Neural-network predictions for known or invented materials (not first-principles results):

* LiYOS (space group #9): ML-r²SCAN conduction-band effective mass 0.94 m_0
* PbTa2O6 (space group #8): ML-r²SCAN (remark: without LO-TO splitting) highest Γ-point phonon frequency 918 cm-1
* Ca7Mg18NiRu26 (space group #166): ML-r²SCAN unscreened plasma frequency 2.72 eV
* KSrPuBr6 (space group P-31c): ML-HSE06 estimated E_gap 3.64 eV
* Pnnm NiSb2(110) on Fm-3m ScS(100): ML-r2SCAN+rVV10 (remark: this method failed a lab check) work of separation (WoS) 1.12 J m⁻²
* a-La0.5Ti0.38Mg0.12O1.63: ML-r2SCAN with HSE06's shift (remark: a learned potential made the glass; this method failed a lab check) estimated optical band gap Eg from the Tauc plot 4.63 eV
* junction between LaGaxY1−xO3 (x = 0.25) and LaScO3, (001) orientation, at the in-plane lattice constant of Ba0.5Pb0.5TiO3: an ML model of a dielectric-dependent hybrid + SOC (remark: this method failed a lab check) band offset VBM(LaGa0.25Y0.75O3) − VBM(LaScO3) -0.03 eV
* CaZnSi2HgGe2Pt3 (space group #5): ML-r²SCAN formation energy -0.53 eV per atom
* Sc4In21Rh7O48 (space group Cm): ML-HSE06 electronic contribution to the dielectric constant 4.53
* a-S35Sb21Si8Te36: an ML model of a learned potential density 4.48 g cm⁻³
* K5MgAsTe2 (001) surface (space group #2): ML-r2SCAN+rVV10 ionisation energy 2.52 eV
* monolayer SnS/Pd(100): ML-r2SCAN+rVV10 with HSE06 band edges (remark: this method failed a lab check) barrier height ΦBn 0.84 eV